Estimated by a model fitted to DFT

We ran estimated r2SCAN+rVV10 on cubic hafnium nitride (100) on top of ε-Cu<sub>15</sub>Si<sub>4</sub>(100) and found that its work of separation (WoS) is 2.48 J/m².
When cubic TbHg(100) on top of cubic Cu<sub>3</sub>Au(110) is calculated with estimated r2SCAN+rVV10, the work of separation (WoS) is 3.26 J/m².
We ran estimated r2SCAN+rVV10 on orthorhombic palladium monogermanide (111) on top of 1T-PdTe<sub>2</sub>(0001) and found that its work of separation (WoS) is 1.32 J/m².
When cubic cesium fluoride (100) on top of rhombohedral AgScO<sub>2</sub>(01-12) is calculated with estimated r2SCAN+rVV10, the work of separation (WoS) is 0.62 J/m².
We ran estimated r2SCAN+rVV10 on fcc copper(100) on top of kagome CoSn(20-21) and found that its work of separation (WoS) is 2.77 J/m².
When cubic actinium dihydride (111) on top of hexagonal dysprosium(10-11) is calculated with estimated r2SCAN+rVV10, the work of separation (WoS) is 1.47 J/m².
When γ′-Cu<sub>3</sub>Al(001) on top of tetragonal BaNb<sub>7</sub>O<sub>9</sub>(001) is calculated with estimated r2SCAN+rVV10, the work of separation (WoS) is 1.39 J/m².
We ran estimated r2SCAN+rVV10 on orthorhombic barium hydride (100) on top of trigonal lanthanum oxysulfide (01-11) and found that its work of separation (WoS) is 0.97 J/m².
When B2 YAg(110) on top of cubic Mo<sub>3</sub>Ge(110) is calculated with estimated r2SCAN+rVV10, the work of separation (WoS) is 3.2 J/m².
When cubic dysprosium dihydride (111) on top of 1T-PtTe<sub>2</sub>(0001) is calculated with estimated r2SCAN+rVV10, the work of separation (WoS) is 1.14 J/m².
When CsCl-type SmRh(110) on top of cubic ScPt<sub>3</sub>(111) is calculated with estimated r2SCAN+rVV10, the work of separation (WoS) is 3.33 J/m².
When trigonal CaZn<sub>2</sub>P<sub>2</sub>(0001) on top of indium monoselenide (0001) (P6<sub>3</sub>/mmc) is calculated with estimated r2SCAN+rVV10, the work of separation (WoS) is 0.45 J/m².
When L12 trinickel silicide (110) on top of rhombohedral gallium fluoride (01-12) is calculated with estimated r2SCAN+rVV10 (remark: this method failed a lab check: work of separation), the work of separation (WoS) is 1.01 J/m².
We ran estimated r2SCAN+rVV10 on L10 NbIr(101) on top of β-Mg<sub>2</sub>V<sub>2</sub>O<sub>7</sub>(001) (remark: this method failed a lab check: work of separation) and found that its work of separation (WoS) is 1.66 J/m².
When Fm-3m Rb2O(111) on P-3m1 CaO2H2(0001) is calculated with estimated r2SCAN+rVV10, the work of separation (WoS) is 0.3 J/m².
We ran estimated r2SCAN+rVV10 on zircon-type NbBO<sub>4</sub>(110) on top of tetragonal barium titanate (210) and found that its work of separation (WoS) is 1.11 J/m².